Estimates, from a fitted model

Columns: ML-estimated fundamental gap [eV]; ML-estimated thermal conductivity [W/(m K)]; ML-estimated formation enthalpy [eV/atom]
H0.5Cr0.99Fe0.01O2 is 1.57, 5.9, -2.0
K2In(AuS2)2 is 2.78, 0.86, -0.78
K0.99Cs0.01GdS2 is 3.81, 2.73, -2.1
Li2.85Ni0.15SbS4 is 2.08, 2.24, -0.9
Sr5Bi0.48Sb2.52 is 0.68, 0.91, -1.1
Ga0.3In0.7P is 1.71, 15.7, -0.40
Cs2ZnP3S8 is 3.18, 0.83, -0.8
Sb0.3Bi0.7SeI is 1.35, 0.60, -0.34
Mn0.1Ni0.9O is 3.71, 13.3, -1.3
HfSm2Se5 is 0.85, 1.00, -1.9
Hg0.7Zn0.3Te is 0.28, 1.03, -0.27
SrPd(BrO3)4 is 2.23, 1.55, -0.46
R-3m Ge0.32Sn0.68Sb2Te4 is 0.36, 0.64, -0.20
Y3AlS6 is 3.09, 1.88, -2.1
Na0.01K0.99S5SiAs is 2.66, 1.19, -0.74
Fm-3m Cs2NaNiCl6 is 2.04, 0.80, -1.7